formula & space group & system & method & remark & result \\
\hline
AlGeSbO6 & P-31c & - & ML-r2SCAN meta-GGA & - & bulk modulus K 232 GPa \\
tetragonal CoNiRh$_2$ & I-4m2 & (001)-oriented surface & ML-r2SCAN meta-GGA & - & work function 4.68 eV \\
cubic magnesium selenide & Fm-3m & Tm at the Mg position, at the allowed chemical potentials that minimize its formation energy & ML-r2SCAN with HSE06 band edges & further charges may be stable & defect formation energy at mid-gap -0.86 eV \\
tetragonal La$_3$In$_8$Ga$_4$Ge$_6$Rh$_3$ & P4mm & - & ML-r2SCAN meta-GGA & - & Drude plasma frequency 2.93 eV \\
cubic Y$_3$Al$_3$Si$_2$ & Pm-3 & (201)-oriented surface & ML-RPBE & - & RPBE adsorption energy of N -1.43 eV \\
amorphous Na52Al48 oxide & - & - & ML-r2SCAN+rVV10 & a learned potential made the glass & formation energy per atom -2.71 eV per atom \\
a-Ge-Si-Se (25 at.% Si and 13 at.% Se, balance Ge) & - & - & ML-r2SCAN+rVV10 & a learned potential made the glass & formation energy per atom 0.09 eV per atom \\
Hf5In2C3 & R-3m & (0001) surface & ML-BEEF-vdW, on RPBE's structures & - & BEEF-vdW-computed energy of adsorption for CO -2.81 eV \\
K0.5Na0.5TaO3/BiAl0.75Ga0.25O3 interface, pseudomorphic on SrTiO3(001) & - & - & an ML model of a dielectric-dependent hybrid + SOC & this method failed a lab check & conduction band offset ΔE$_c$ (positive if lower in K$_{0.5}$Na$_{0.5}$TaO$_3$) -0.25 eV \\
bilayer TaOsS4 & - & - & ML-r2SCAN+rVV10 & this method failed a lab check & work of separation 0.362 J/m2 \\
orthorhombic Ba$_4$Y$_5$B$_6$C$_2$ & Cmmm & - & ML-DFT (PBEsol) & - & bulk modulus K 31.3 GPa \\
Sr3Os on amorphous ZrO2 & - & - & ML-r2SCAN meta-GGA & a learned potential made the glass & rigid work of separation 2.83 J/m2 \\
monoclinic Al$_4$CoP$_4$Ru$_7$ & P2$_1$ & - & ML-r2SCAN meta-GGA & - & bulk modulus K 223 GPa \\
monoclinic InMoO$_6$ & P2 & (102)-oriented surface, from the bulk band edges & ML-HSE06 hybrid DFT & - & ionization energy 8.61 eV \\
orthorhombic PrSiP$_3$ & Pna2$_1$ & - & ML-DD-r2SCANH with spin-orbit coupling & 4f levels left out & predicted band gap 0.97 eV \\
amorphous Si64B30Zr6 oxide & - & - & ML-r2SCAN meta-GGA & a learned potential made the glass & static relative permittivity ε$_r$ 4.11 \\
Ru(0001) in contact with spinel-structured ZnAl$_2$O$_4$(001) & - & - & ML-r2SCAN+rVV10 with HSE06 band edges & - & electron barrier height 2.68 eV \\
rhombohedral ScTi$_3$InCo$_3$ & R3 & - & ML-r2SCAN meta-GGA & - & predicted band gap 0.00 eV \\
Ir & Fm-3m & dilute Cr solute & ML-r2SCAN meta-GGA & - & E$_{sol}$ relative to the pure solute element -0.88 eV \\
interface of AlAs with InGaAs (In fraction 0.125), coherently strained to (001)-oriented Zn$_{0.1875}$Mg$_{0.8125}$S & - & - & ML-HSE06 + SOC & this method failed a lab check & conduction band offset ΔE$_c$ (positive if lower in AlAs) -0.11 eV \\
amorphous S46In9Te45 & - & - & ML-r2SCAN+rVV10 & a learned potential made the glass & modulus of elasticity 20.8 GPa \\
Ag2NiAlF7 & Imm2 & Ag migration by the vacancy mechanism, charge: 1, path: the easiest & ML-HSE06 on a learned potential's paths & - & migration energy barrier 0.13 eV \\
monoclinic Ag$_3$SnNb$_3$SiP$_6$ & Cm & - & ML-HSE06 hybrid DFT & - & predicted band gap 0.00 eV \\
a-Mg$_{23.6}$Si$_{16.8}$Y$_5$O$_{35}$N$_{19.7}$ & - & - & ML-r2SCAN meta-GGA & a learned potential made the glass & predicted band gap (tail states included) 3.08 eV \\
β-Al1.5In0.5O3/β-Al0.75Ga1.25O3 on β-Al0.5Ga1.5O3(010) & - & - & an ML model of a dielectric-dependent hybrid + SOC & this method failed a lab check & valence band offset ΔE$_v$ (positive if lower in β-Al$_{0.75}$Ga$_{1.25}$O$_3$) -0.25 eV \\
monoclinic Ca$_2$TiSe$_4$ & C2/m & (001)-oriented surface & ML-r2SCAN meta-GGA & - & surface energy per unit area 0.30 J/m2 \\
ML GaTe contacted by IrO$_2$(110) & - & - & ML-r2SCAN+rVV10 & - & unrelaxed W$_{sep}$ 0.65 J/m2 \\
Sr2Sn24Pd7Pt & P3m1 & - & ML-r2SCAN meta-GGA & - & E$_f$ -0.30 eV per atom \\
interface of ZnMgS (Zn fraction 0.3125) with InGaP (In fraction 0.375), coherently strained to (001)-oriented GaAs & - & - & ML-HSE06 + SOC & this method failed a lab check & conduction band offset ΔE$_c$ (positive if lower in Zn$_{0.3125}$Mg$_{0.6875}$S) -0.24 eV \\
tetragonal AlTiSbO$_6$ & P4$_2$nm & (110)-oriented surface & ML-r2SCAN+U & - & ionization energy 7.95 eV \\
orthorhombic Ti$_2$FeRu$_2$BrCl$_{13}$ & Fdd2 & - & ML-r2SCAN+U+rVV10 and HSE06 & - & low-frequency dielectric constant 7.1 \\
trigonal KHf$_2$O$_2$N & P-3m1 & (0001)-oriented surface & ML-r2SCAN meta-GGA & - & surface energy per unit area 0.43 J/m2 \\